Within ML-r2SCAN, triclinic sodium molybdenum oxide (Na<sub>4</sub>MoO<sub>5</sub>) [P-1, no. 2] is found to have a density of 3.65 g/cm³. monoclinic SVPO [C2/m, no. 12] was studied in ML-HSEsol, where its density equals 5.19 g/cm³. monoclinic CoLaO<sub>6</sub>RuSr [P2<sub>1</sub>, no. 4] was studied in ML-r2SCAN+U, where its density equals 6.58 g/cm³. cubic sodium technetium chloride (Na<sub>2</sub>TcCl<sub>6</sub>) [Fm-3m, no. 225] was studied in ML-r2SCAN+rVV10, where its density equals 2.78 g/cm³. hexagonal Zr-Sn-Mn compound Zr<sub>6</sub>Sn<sub>5</sub>Mn<sub>7</sub> [P6<sub>3</sub>/mcm, no. 193] was studied in ML-r2SCAN, where its density equals 7.37 g/cm³. Sc4MgI5 [C2/m] was studied in ML-HSE06, where its density equals 4.44 g/cm³. Within ML-r2SCAN, BaSr2Ga2Sb4 [R-3m] is found to have a density of 5.13 g/cm³. tetragonal Sc-Ru-Rh compound Sc<sub>5</sub>RuRh<sub>4</sub> [P4/mmm, no. 123] was studied in ML-r2SCAN, where its density equals 7.43 g/cm³.